Calculated results with some random noise added

Task: estimate the approximate HSE06 hybrid DFT result for a N substitutional on O neighboring a Ta substitutional on Hf in ferroelectric orthorhombic hafnium dioxide.
Answer: E(+1/+2) - E_VBM 1.55 eV